| Compound | Theory | Remark | Predicted Tauc gap [eV] |
|---|---|---|---|
| amorphous Hf0.67Sr0.2La0.13O1.26N0.32 | ML-r²SCAN with HSE06's shift | a learned potential made the glass; this method failed a lab check | 3.9 |
| amorphous Ag77Nb23 oxynitride with 31% N | ML-r²SCAN with HSE06's shift | a learned potential made the glass; this method failed a lab check | 2.2 |
| amorphous Al49Si44Ca7 oxynitride with 17% N | ML-r²SCAN with HSE06's shift | a learned potential made the glass; this method failed a lab check | 5.6 |
| amorphous Mo24Te34S23Se19 | ML-r²SCAN with HSE06's shift | a learned potential made the glass; this method failed a lab check | 1.3 |